A fitted model's guesses for real and hypothetical materials.

Calculations on a (1 1 0)-oriented Pb2 S8 Zr3 surface (space group C2/m, no. 12) with ML-r²SCAN+rVV10 yield an IP of 5.81 eV.
Calculations on the (110) surface of Ga2GeSe (space group I-42d) with ML-r2SCAN meta-GGA yield an IP of 5.06 eV.
With ML-r2SCAN meta-GGA, we obtain for a (1 0 0)-oriented K2 O7 Ti3 surface (space group P21/m, no. 11) an IP of 4.38 eV.
Calculations on a (0 1 0)-oriented Bi2 Ni1 Se5 Sr1 surface (space group P21/c, no. 14) with ML-r2SCAN meta-GGA yield an IP of 5.19 eV.
Calculations on a (1 0 0)-oriented Ba2 K1 O10 Ta3 surface (space group P4/mmm, no. 123) with ML-r2SCAN meta-GGA yield an IP of 4.93 eV.
Calculations on a (0 0 1)-oriented Ge3 S3 Te7 Zn7 surface (space group Cm, no. 8) with ML-r2SCAN meta-GGA yield an IP of 5.13 eV.
With ML-r2SCAN meta-GGA, we obtain for the (103) surface of YBiAl2S6 (space group Pmn21) an IP of 6.16 eV.
With ML-r2SCAN meta-GGA, we obtain for a (0 0 1)-oriented K1 Na1 Nb1 O5 Y1 surface (space group P4/nmm, no. 129) an IP of 4.29 eV.
With ML-r²SCAN+U, we obtain for the (110) surface of Cd3Ga2Si3O12 (space group Ia-3d) an IP of 6.54 eV.
Calculations on a (0 0 1)-oriented Mo2 N13 Sr1 Ti1 Y7 surface (space group I41/a, no. 88) with ML-r2SCAN meta-GGA yield an IP of 3.93 eV.
Calculations on the (10-2) surface of KMg2Tl7Te6 (space group P21) with ML-r2SCAN meta-GGA yield an IP of 4.44 eV.
Calculations on a (0 1 0)-oriented Ca1 F5 Ga1 surface (space group C2/c, no. 15) with ML-r²SCAN+rVV10 yield an IP of 9.08 eV.
Calculations on the (102) surface of TlAgZn2Se4 (space group I-42m) with ML-r2SCAN meta-GGA yield an IP of 5.65 eV.
Calculations on a (1 0 2)-oriented Cs1 Ge1 Nb1 O5 surface (space group Pnma, no. 62) with ML-r²SCAN+rVV10 yield an IP of 5.63 eV.
Calculations on a (1 0 0)-oriented Al2 As2 Bi2 Cs17 P9 Rb1 surface (space group P21/c, no. 14) with ML-r²SCAN+rVV10 yield an IP of 1.80 eV.
With ML-r²SCAN+rVV10, we obtain for a (1 0 1)-oriented O16 Tc1 Ti7 surface (space group C2221, no. 20) an IP of 6.17 eV.
With ML-r2SCAN meta-GGA, we obtain for a (11-20)-oriented B1 S1 surface (space group R3m, no. 160) an IP of 5.78 eV.
With ML-r²SCAN+rVV10, we obtain for a (0001)-oriented O6 Se2 Zr1 surface (space group R-3, no. 148) an IP of 6.24 eV.
Calculations on the (011) surface of K3Se3Cl (space group Amm2) with ML-r²SCAN+rVV10 yield an IP of 4.15 eV.
Calculations on the (110) surface of Na4Sn3O8 (space group C2/c) with ML-r2SCAN meta-GGA yield an IP of 5.37 eV.
With ML-r²SCAN+rVV10, we obtain for a (1 0 0)-oriented Gd1 S3 Y1 surface (space group Pnma, no. 62) an IP of 6.15 eV.
Calculations on a (1 1 3)-oriented Bi1 Ca1 Cs1 surface (space group P4/nmm, no. 129) with ML-r2SCAN meta-GGA yield an IP of 2.77 eV.
With ML-r2SCAN meta-GGA, we obtain for a (10-16)-oriented Ba1 Mg6 O9 Zn2 surface (space group P-3m1, no. 164) an IP of 4.15 eV.
Calculations on a (0 1 1)-oriented Al1 Se3 Y1 surface (space group Cmcm, no. 63) with ML-r²SCAN+rVV10 yield an IP of 6.23 eV.
With ML-r2SCAN meta-GGA, we obtain for a (0 0 1)-oriented Mn2 Na1 S4 surface (space group P2/m, no. 10) an IP of 2.93 eV.
With ML-r²SCAN+rVV10, we obtain for the (210) surface of AcMgAlSe4 (space group P4/nnc) an IP of 5.68 eV.
With ML-r2SCAN meta-GGA, we obtain for a (10-10)-oriented O7 Rb4 V2 surface (space group P-3m1, no. 164) an IP of 4.67 eV.
Calculations on a (10-14)-oriented C1 O3 Sr1 surface (space group R-3c, no. 167) with ML-r2SCAN meta-GGA yield an IP of 5.66 eV.
Calculations on a (10-12)-oriented La1 Li3 N2 surface (space group P-3m1, no. 164) with ML-r2SCAN meta-GGA yield an IP of 2.78 eV.
With ML-r2SCAN meta-GGA, we obtain for the (111) surface of Sr3In2O6 (space group C2/c) an IP of 4.37 eV.
Calculations on a (0 0 1)-oriented O6 Rh1 Sr1 Y2 surface (space group P21/c, no. 14) with ML-r2SCAN meta-GGA yield an IP of 3.01 eV.
Calculations on a (20-21)-oriented O12 Rh1 Ta3 Y2 surface (space group P-31m, no. 162) with ML-r2SCAN meta-GGA yield an IP of 5.59 eV.